# Predictions of a model fitted to DFT for materials that may not exist (not simulated directly)

Formula & Symmetry & Method & Remark & Highest zone-center phonon [cm-1] \\
\hline
orthorhombic K$_2$ZnTe$_2$ & Ibam, #72 & ML-r²SCAN+rVV10 & without LO-TO splitting & 189 \\
Ti2Ta2VB6 & Cmmm & ML-r2SCAN & without LO-TO splitting & 801 \\
FeCo$_2$P$_2$O$_7$ & P2/c, #13 & ML-r²SCAN+U & without LO-TO splitting & 1128 \\
BiCa$_2$O$_6$P & Pnma, #62 & ML-r2SCAN & without LO-TO splitting & 1093 \\
Ca$_2$Zr$_4$PPd$_8$Au$_6$ & P4/nmm, #129 & ML-r2SCAN & without LO-TO splitting & 274 \\
Ta$_2$TiBPd$_6$W$_6$ & P3, #143 & ML-r2SCAN & without LO-TO splitting & 510 \\
TaSr$_2$N$_3$ & Cmc2$_1$, #36 & ML-r2SCAN & without LO-TO splitting & 861 \\
tetragonal ordered Rb$_{0.8}$K$_{0.2}$F & I4/m, no. 87 & ML-r2SCAN & without LO-TO splitting & 243 \\